Machine-learning estimates, not calculations

the Pd2Si (10−11)–Tl (0001) interface was studied in ML-predicted r2SCAN+rVV10 (remark: this method has passed no lab check, and failed one on pairs that react), where its separation work equals 1.59 J m-2. Sb(0001) on ScN(001) (rock salt structure) was studied in ML-predicted r2SCAN+rVV10 (remark: this method failed its lab check), where its separation work equals 0.53 J m-2. Be(0001) on AlF3(10−10) (rhombohedral trifluoride structure) was studied in ML-predicted r2SCAN+rVV10 (remark: this method failed a lab check: a work of adhesion's change between two substrates), where its separation work equals 0.47 J m-2. ThSe (100)/VN (100) was studied in ML-predicted r2SCAN+rVV10, where its ideal work of separation (W_sep) equals 1.72 J m-2. Within ML-predicted r2SCAN+rVV10, LaMg (110)/PaAs2 (001) is found to have an ideal work of separation (W_sep) of 1.78 J m-2. RuAl2 (001)/CaZn2As2 (0001) was studied in ML-predicted r2SCAN+rVV10, where its ideal work of separation (W_sep) equals 1.71 J m-2. Within ML-predicted r2SCAN+rVV10, Ccce AuSn4(010) on P6/mmm MgB2(10-11) is found to have an ideal work of separation (W_sep) of 1.61 J m-2. Within ML-predicted r2SCAN+rVV10, P21/c Co2Al9(101) on Im-3m Li(111) is found to have an ideal work of separation (W_sep) of 2.01 J m-2. OsP2 (101)/Pb2ZrTiO6 (110) [perovskite (100)] was studied in ML-predicted r2SCAN+rVV10, where its ideal work of separation (W_sep) equals 1.45 J m-2. Within ML-predicted r2SCAN+rVV10, Pd (100)/Co2Si (001) is found to have an ideal work of separation (W_sep) of 4.05 J m-2. Ru5Si3 (010)/BiOF (001) was studied in ML-predicted r2SCAN+rVV10 (remark: this method failed a lab check: work of separation), where its ideal work of separation (W_sep) equals 0.91 J m-2. Pm-3m Pd3Sn(110) on I4/mmm Sm2O2Te(103) was studied in ML-predicted r2SCAN+rVV10 (remark: this method failed a lab check: work of separation), where its ideal work of separation (W_sep) equals 1.57 J m-2. the AlN (10−10)–Ru (0001) interface was studied in ML-predicted r2SCAN+rVV10 (remark: this method failed its lab check), where its separation work equals 2.7 J m-2. Within ML-predicted r2SCAN+rVV10, I4/mmm WSi2(001) on Pnna GeAsSe(001) (remark: this method failed a lab check: work of separation) is found to have an ideal work of separation (W_sep) of 0.72 J m-2. Within ML-predicted r2SCAN+rVV10, Ti3InN (110)/VRh3 (110) is found to have an ideal work of separation (W_sep) of 5.5 J m-2. Nb5Se4 (110)/SrMg2Bi2 (10-11) was studied in ML-predicted r2SCAN+rVV10 (remark: this method failed a lab check: work of separation), where its ideal work of separation (W_sep) equals 0.56 J m-2. Within ML-predicted r2SCAN+rVV10, NbB2 (0001)/SnO2 (100) (remark: this method failed a lab check: work of separation) is found to have an ideal work of separation (W_sep) of 4.24 J m-2. BaAgP (10-10)/AcOBr (001) was studied in ML-predicted r2SCAN+rVV10, where its ideal work of separation (W_sep) equals 0.35 J m-2. Within ML-predicted r2SCAN+rVV10, the SrF2 (110)–Fe (110) interface (remark: this method failed a lab check: a work of adhesion's change between two substrates) is found to have a separation work of 0.63 J m-2. Within ML-predicted r2SCAN+rVV10, LuPd (100)/ZrGe2 (021) is found to have an ideal work of separation (W_sep) of 2.92 J m-2. RhSi (111)/CaMg2As2 (0001) was studied in ML-predicted r2SCAN+rVV10 (remark: this method failed a lab check: work of separation), where its ideal work of separation (W_sep) equals 1.91 J m-2. Within ML-predicted r2SCAN+rVV10, the B-terminated TaB2 (0001)–Pt (111) interface (remark: this method has passed no lab check, and failed one on pairs that react) is found to have a separation work of 3.69 J m-2. Ag (111)/LiPd (10-11) was studied in ML-predicted r2SCAN+rVV10, where its ideal work of separation (W_sep) equals 2.28 J m-2. YGa2 (11-20)/Ge4As2Te7 (0001) was studied in ML-predicted r2SCAN+rVV10 (remark: this method failed a lab check: work of separation), where its ideal work of separation (W_sep) equals 0.97 J m-2. Within ML-predicted r2SCAN+rVV10, Pb2O3 (100)/Ag2SO4 (011) is found to have an ideal work of separation (W_sep) of 1.24 J m-2. Within ML-predicted r2SCAN+rVV10, I4/mcm Co2B(101) on I41/amd YSi2(001) is found to have an ideal work of separation (W_sep) of 4.27 J m-2. the HfN (110)–AgMg (110) interface was studied in ML-predicted r2SCAN+rVV10 (remark: this method has passed no lab check, and failed one on pairs that react), where its separation work equals 2.59 J m-2. Within ML-predicted r2SCAN+rVV10, PrPt2 (110)/cubic La2O3 (110) (remark: this method failed a lab check: work of separation) is found to have an ideal work of separation (W_sep) of 1.71 J m-2. Mg (10-10)/La4Ti3O12 (01-12) was studied in ML-predicted r2SCAN+rVV10 (remark: this method failed a lab check: work of separation), where its ideal work of separation (W_sep) equals 1.1 J m-2. Within ML-predicted r2SCAN+rVV10, Ba3SnO (100)/AlInN2 (010) [wurtzite (10-10)] (remark: this method failed a lab check: work of separation) is found to have an ideal work of separation (W_sep) of 2.02 J m-2. BaSnO3 (100)/NaHoS2 (10-14) was studied in ML-predicted r2SCAN+rVV10, where its ideal work of separation (W_sep) equals 1.83 J m-2. PbSb2O6 (10-12)/cubic ZnS (100) was studied in ML-predicted r2SCAN+rVV10, where its ideal work of separation (W_sep) equals 1.63 J m-2.